formula, space group, method, optical reflectivity R at 650 nm [%]
Ca₆Zn₁₆Si₃Bi₃, P1, ML-DFT (r2SCAN), 58.1
LaZrW₄, F-43m, ML-DFT (r2SCAN), 60.5
Ca₂AuAs₂, C2/m, ML-DFT (r2SCAN), 40.2
Sc2Pd2Si, C2/c, ML-DFT (r2SCAN), 55.1
YMg₂Sn₄Sb₈Pd₁₈, Pmmn, ML-DFT (r2SCAN), 62.3
Hf₂LaRu, Pnma, ML-DFT (r2SCAN), 55.5
SrAuGa₄, Cmcm, ML-DFT (r2SCAN), 71.6
In₁₂GaCuAg₂, C2/m, ML-DFT (r2SCAN), 85.3
Zr₄SnC₂Se, P-6m2, ML-DFT (r2SCAN), 50.4
Ba₄PdP, P2/m, ML-r2SCAN+rVV10, 24.7
YMg3Cu8, P3m1, ML-DFT (r2SCAN), 73.8
LaMg2AlSi, I4mm, ML-DFT (r2SCAN), 54.6